# Approximate values from a learned model for possibly hypothetical materials

ML-r2SCAN+rVV10 with HSE06 band edges run on CsErCdTe3 (Cmcm), Li on Cd's site (remark: further charges may be stable; 4f levels left out) finished: ε(−/0) − Ev = 0.11 eV
ML-r2SCAN with HSE06 band edges run on MgB2C2 (Cmce), Li on Mg's site (remark: further charges may be stable) finished: ε(−/0) − Ev = 0.04 eV
ML-r2SCAN+rVV10 with HSE06 band edges run on HfS2 (P63/mmc), W on Hf's site (remark: further charges may be stable) finished: ε(−/0) − Ev = 1.68 eV
ML-r2SCAN with HSE06 band edges run on LuNbO4 (C2/c), W_Nb center (remark: further charges may be stable) finished: ε(−/0) − Ev = 4.64 eV
ML-DFT-HSE06 run on AlAs (F-43m), C_As center (remark: further charges may be stable) finished: ε(−/0) − Ev = 0.07 eV
ML-r2SCAN+rVV10 with HSE06 band edges run on Mg3Be9P8 (P-3m1), Si_P center (remark: further charges may be stable) finished: ε(−/0) − Ev = 0.04 eV
ML-DD-RSH-CAM run on GdOF (R-3m), V_F center (remark: further charges may be stable) finished: ε(−/0) − Ev = 6.71 eV
ML-r2SCAN with HSE06 band edges run on C14H10MnN6Ni (C2/m), V_N center (remark: further charges may be stable) finished: ε(−/0) − Ev = 2.69 eV
ML-r2SCAN with HSE06 band edges run on CdTi2O5 (Cmcm), Y_Cd center (remark: further charges may be stable) finished: ε(−/0) − Ev = 4.17 eV
ML-DD-RSH-CAM run on C11H14O8 (P2_1), N_O center (remark: further charges may be stable) finished: ε(−/0) − Ev = 4.58 eV
ML-DFT-HSE06 run on Ba3P4O13 (P-1), C_P center (remark: further charges may be stable) finished: ε(−/0) − Ev = 1.77 eV
ML-r2SCAN+rVV10 with HSE06 band edges run on C10H10N2S6Mg (C2/c), V_Mg center (remark: further charges may be stable) finished: ε(−/0) − Ev = 1.61 eV
ML-r2SCAN with HSE06 band edges run on NaCl-type KH, Dy_K center (remark: further charges may be stable; 4f levels left out) finished: ε(−/0) − Ev = 4.46 eV
ML-r2SCAN with HSE06 band edges run on BaCa(CO3)2 (P2_1/m), Li_Ca center (remark: further charges may be stable) finished: ε(−/0) − Ev = 1.54 eV
ML-DFT-HSE06 run on Zn2SnS4 (I-42m), Cl on S's site (remark: further charges may be stable) finished: ε(−/0) − Ev = 2.18 eV
ML-r2SCAN with HSE06 band edges run on Sr3(NbO4)2 (R-3m), O_i center (remark: further charges may be stable) finished: ε(−/0) − Ev = 2.88 eV